Approximate values from a learned model for materials that may not exist:

Pr on the As site (PrAs) in CdAlAsSe (space group R3m, #160) (in the growth that favours it most) was studied in ML-r2SCAN+rVV10 with HSE06 band edges (remark: further charges may be stable), where its defect formation energy with EF halfway between the VBM and CBM equals 3.69 eV. Interstitial H (H_i) in carborundum (SiC) (space group P63mc, #186) (in the growth that favours it most) was studied in ML-r2SCAN with HSE06 band edges (remark: further charges may be stable), where its defect formation energy with EF halfway between the VBM and CBM equals 2.99 eV. Li on the Be site (LiBe) in BeSnSb2 (space group I-42d, #122) was studied in an ML model of the study of a defect (r2SCAN, against HSE06's band edges) (remark: further charges may be stable), where its E_f(defect) at EF = (EV + EC)/2 for the most favorable chemical potentials equals 0.53 eV. Rh on the Sn site (RhSn) in stannite Cu2CdSnTe4 (in the growth that favours it most) was studied in ML-r2SCAN+rVV10 with HSE06 band edges (remark: further charges may be stable), where its defect formation energy with EF halfway between the VBM and CBM equals 1.78 eV.